# ML estimates (not simulated directly)

[ML-r²SCAN] Ca3Pt2Au (space group P-1): Debye temperature = 207 K
[ML-r²SCAN] Ni5 P3 Pr1 (space group Cmcm): Debye temperature = 465 K
[ML-r²SCAN] Be1 S2 Zn1 (space group P-4m2): Debye temperature = 494 K
[ML-r²SCAN] Ga5 Nb1 Ni2 (space group I4/mmm): Debye temperature = 414 K